Output of a DFT surrogate for real and hypothetical materials:

At the ML-r²SCAN+rVV10 with HSE06 band edges level, Fm-3m CsF(100) on P63/mmc BN(0001) shows a CBM of CsF relative to BN of 1.63 eV.

According to ML-r²SCAN+rVV10 with HSE06 band edges, the B3 BeTe(110)/thortveitite-type Lu₂Si₂O₇(110) interface has a CBM of BeTe relative to Lu₂Si₂O₇ of -0.39 eV.

According to ML-r²SCAN+rVV10 with HSE06 band edges, Pmn21 Cu2ZnSiS4(010) on I41/a SrWO4(101) has a CBM of Cu₂ZnSiS₄ relative to SrWO₄ of -1.26 eV.

According to ML-r²SCAN+rVV10 with HSE06 band edges, the scheelite-type CaZnF₄(112)/trigonal Ag₂BaS₂(0001) interface has a CBM of CaZnF₄ relative to Ag₂BaS₂ of 1.57 eV.

At the ML-r²SCAN+rVV10 with HSE06 band edges level, the tetragonal MnO₂(100)/rhombohedral MgTiO₃(0001) interface shows a CBM of MnO₂ relative to MgTiO₃ of -3.94 eV.

According to ML-r²SCAN+rVV10 with HSE06 band edges, the orthorhombic SiSe₂(010)/cubic GaSb(110) interface has a CBM of SiSe₂ relative to GaSb of 0.25 eV.

According to ML-r²SCAN+rVV10 with HSE06 band edges, I4/mmm Ba4As2O(001) on F-43m NbFeSb(110) has a CBM of Ba₄As₂O relative to NbFeSb of -0.50 eV.

According to ML-r²SCAN+rVV10 with HSE06 band edges, the rhombohedral B(112̄0)/rhombohedral LaSb₅O₁₂(101̄4) interface has a CBM of B relative to LaSb₅O₁₂ of 0.84 eV.

According to ML-r²SCAN+rVV10 with HSE06 band edges, I4/mmm Ca4Sb2O(001) on C2/m Sc2Si2O7(010) has a CBM of Ca₄Sb₂O relative to Sc₂Si₂O₇ of -0.53 eV.

According to ML-r²SCAN+rVV10 with HSE06 band edges, P63/mmc BaAgSb(11-20) on P-3m1 CaMg2Sb2(10-11), fit 2 has a CBM of BaAgSb relative to CaMg₂Sb₂ of -0.25 eV.

At the ML-r²SCAN+rVV10 with HSE06 band edges level, the orthorhombic antiperovskite Ca₃AsN(110)/tetragonal BaS₃(101) interface shows a CBM of Ca₃AsN relative to BaS₃ of 0.73 eV.

At the ML-r²SCAN+rVV10 with HSE06 band edges level, I-4 BPO4(100) on Fm-3m CeO2(110) shows a CBM of BPO₄ relative to CeO₂ of 2.40 eV.